Machine-learning estimates, not calculations

Compound & Symmetry & Case & Method & Result \\
\hline
cubic InP & F-43m & B at a site normally held by In next to the Nb_In substitutional defect & ML-estimated HSE06 & binding energy for all-neutral constituents 0.07 eV \\
β-Si3N4 & P63/m & one Ta atom in place of a host Si atom in the first coordination shell of one K atom in an interstitial position & estimated HSE06 & pair binding energy for a Fermi level at the valence band's top -0.3 eV \\
monoclinic ZrO2 & P21/c & one In atom in place of a host Zr atom and an extra H atom between lattice sites on neighbouring sites & surrogate HSE06 & complex binding energy with E_F at the conduction band's bottom -0.08 eV \\
c-Si & - & extra Mn atom between lattice sites in the first coordination shell of a single Ag atom replacing Si & surrogate HSE06 & binding energy (Fermi level at mid-gap) 1.64 eV \\
α-Al2O3 & R-3c & first-neighbour pair formed by Zn occupying one Al site and Mn occupying one Al site & ML-HSE06 & binding energy (positive if they attract) (Mn_Al(+2) + Zn_Al(0) → Mn_Al–Zn_Al(+2)) 0.43 eV \\
monoclinic HfO2 & P21/c & extra Na atom between lattice sites next to C at a site normally held by Hf & estimated HSE06 & binding energy at E_F = the conduction band's bottom 2.58 eV \\
bixbyite Y2O3 & - & Ba_Y-V_Y complex & ML-estimated HSE06 & binding energy (positive if they attract) (Ba_Y(-1) + v_Y(-3) → Ba_Y–v_Y(-4)) -0.46 eV \\
antiferrodistortive SrTiO3 & - & Sn on Sr's site next to interstitial Mn & ML-estimated HSE06 & pair binding energy at total charge +3 0.51 eV \\
wurtzite GaN & - & H interstitial beside Sb replacing a Ga atom & ML-predicted HSE06 & complex binding energy for total charge +3 -0.93 eV \\
rhombohedral LaAlO3 & - & interstitial Fe next to interstitial N & estimated HSE06 & energy lowering upon pairing, Fe_i(0) + N_i(-1) → Fe_i–N_i(-1) 0.54 eV \\
cubic Sc2O3 & Ia-3 & 1NN complex of the Se_O substitutional defect with a vacancy on the Sc sublattice & estimated HSE06 & binding energy for Se_O(0) + v_Sc(-3) → Se_O–v_Sc(-3) 1.29 eV \\
2H-WSe2 & P63/mmc & Sc at a site normally held by W with P on the Se sublattice as its nearest neighbour & estimated HSE06 & energy gain upon P_Se(-1) + Sc_W(-1) → P_Se–Sc_W(-2) -0.4 eV \\
HfZrO4 & Pc & As_Zr-La_Zr pair, an ordered alloy & surrogate HSE06 & charge-conserving binding energy for As_Zr(+1) + La_Zr(+1) → As_Zr–La_Zr(+2) 0.47 eV \\
sphalerite ZnSe & - & substitutional Si on the Se sublattice next to a Ni_i interstitial & ML-predicted HSE06 & binding energy of the complex formed via Si_Se(0) + Ni_i(+2) → Si_Se–Ni_i(+2) 0.81 eV \\
bixbyite In2O3 & Ia-3 & Sc in place of one In atom next to a F interstitial & estimated HSE06 & neutral complex dissociation energy 0.42 eV \\
α-quartz SiO2 & P3221 & Br_O-O_i complex & ML-predicted HSE06 & stabilization energy of the pair in Br_O(+1) + O_i(+1) → Br_O–O_i(+2) -0.5 eV \\